Estimated by a model fitted to DFT

| Crystal | Method | Remark | Work of separation [J m-2] |
|---|---|---|---|
| NiSb2(101)/Zn(0001) stack | surrogate r2SCAN+rVV10 | - | 1.06 |
| AlB2-type YSi2(11-20)/RuAl(110) stack | surrogate r2SCAN+rVV10 | - | 3.42 |
| Pm-3m CoAl(110) on P63/m Si3N4(10-10) | surrogate r2SCAN+rVV10 | this method failed a lab check: work of separation | 2.62 |
| cubic CuI(110)/Th2N2Te(103) stack | surrogate r2SCAN+rVV10 | - | 0.56 |
| SrHfO3(010)/MgAl2O4(100) stack | surrogate r2SCAN+rVV10 | - | 2.41 |
| V3B2(100)/Ti2O(01-11) stack | surrogate r2SCAN+rVV10 | - | 4.6 |
| Ir(100)/Zr(10-10) stack | surrogate r2SCAN+rVV10 | - | 6.37 |
| Fm-3m ZrN(100) on Pm-3m YAg(100) | surrogate r2SCAN+rVV10 | - | 2.21 |
| AlGa3N4(010) [wurtzite (11-20)]/SnO(001) stack | surrogate r2SCAN+rVV10 | - | 0.76 |
| Li(110) coating on CeO2(111) (fluorite structure) | surrogate r2SCAN+rVV10 | this method failed a lab check: a work of adhesion's change between two substrates | 2.08 |
| R-3m Bi2Te2Se(0001) on R-3m YOF(0001) | surrogate r2SCAN+rVV10 | - | 0.22 |
| Cu3VSe4(100)/CoAsS(010) stack | surrogate r2SCAN+rVV10 | - | 0.93 |